Estimates, from a fitted model

Columns: ML-estimated enthalpy of formation from the elements [eV/atom]; ML-estimated Debye temperature [kelvin]
PtI2, -0.16 120
PdS4In2, -0.65 225
Ho3ErO6, -3.91 385
TlMo3 (Pm-3n, no. 223), 0.23 354
Ga1.97Ce0.03O3, -2.29 556
CuF1.3I0.7, -1.15 199
Sc3Ge (I4/mcm, no. 140), -0.68 377
Ca0.36Ni2.64O4 (I41/amd, no. 141), -1.32 513